A fitted model's guesses for known or invented materials (not first-principles results):

With ML-PBEsol, we obtain for tetragonal Hf6BiSn (111) [P4/mbm, tetragonal] a γ_surf of 1.6 J m⁻².
Calculations on monoclinic NaLi5MgTe4 [C2/c, monoclinic] with ML-r2SCAN yield a ΔHf of -1.1 eV atom⁻¹.
Calculations on the P self-interstitial in monoclinic Si3BP5 [Cm, monoclinic] with ML-r2SCAN+rVV10 with HSE06 band edges (remark: further charges may be stable) yield an ε(+/0) − Ev of 0.6 eV.
With ML-r2SCAN, we obtain for rhombohedral La29O14N21 [R-3, rhombohedral] a bulk modulus of 120 GPa.